ML-r²SCAN gives AgZn2 [Cmcm] a width of hyperbolic range of 0.00 eV.